Machine-learning estimates, not calculations

ML-HSE06 gives a complex of Lu at a site normally held by B and B at a site normally held by N at nearest-neighbour separation in bulk hexagonal BN an energy released by the reaction B_N(+1) + Lu_B(+1) → B_N–Lu_B(+2) of 3.09 eV.

surrogate HSE06 predicts that an interstitial vanadium atom neighboring substitutional oxygen on the nitrogen site in alpha-GaN (remark: shallow levels aren't counted) has a (+4/+3) charge transition level above the VBM of 0.59 eV.